Formula  Symmetry  Case  Functional  Remark  Result
Gd6Co7Si3Sn6  C2/m  -  ML-DFT (r2SCAN)  -  rigidity modulus 58 GPa
amorphous B77Sb13Al10 oxynitride with 9% N  -  -  ML-r²SCAN+rVV10  a learned potential made the glass  ρ 2.7 g/cm^3
Pt (111)–phosphorene monolayer interface  -  -  ML-r²SCAN+rVV10  -  energy per unit area to separate the interface into unrelaxed slabs 3.0 J m-2
Ta–C–N–H glass (25 at.% Ta, 64 at.% C, 6 at.% N and 5 at.% H, 2.289 g/cm3)  -  -  ML-r²SCAN+rVV10  a learned potential made the glass  per-atom formation energy 0.0 eV/atom
CoIn2 on Si(001), with segregated Al  -  -  ML-DFT (r2SCAN)  -  interfacial energy 0.6 J m-2
Si-Te-Al-O-N glass (cation ratio Si:Te:Al = 49:27:24, N/(N+O) = 0.44)  -  -  ML-r²SCAN+rVV10  a learned potential made the glass  modulus of elasticity 116 GPa
Y3ZrPd12  Cmm2  -  ML-DFT (r2SCAN)  -  ħω_p 3.8 eV
monoclinic NiMnLa2O6  -  -  ML-r²SCAN+U and HSE06  -  high-frequency dielectric constant 5.7
Lu2Te3  Fddd  Te vacancy diffusion, ion charge: 2, path: the easiest  ML-HSE06 on a learned potential's paths  -  activation barrier for hopping 1.9 eV
(0001) Al5ZnNi13Sn surface  P-3m1  -  an ML model of the study of adsorption in HSE06+D4 (starting from r²SCAN's structures)  -  ΔE_ads of H (HSE06-D4) -0.7 eV
Mg4Cu3Ni3As2  Immm  Mg and As on each other's sites, charge: 0  ML-r²SCAN+U  -  defect formation energy E_form of a closely spaced antisite pair 1.4 eV
CsNa11TaSb3S16  P2_1  -  ML-r²SCAN+rVV10  -  bulk modulus K 22 GPa